orthorhombic CrMn5Co6 (space group No. 71)
functional: ML-r2SCAN
plasma frequency ω_p: 2.95 eV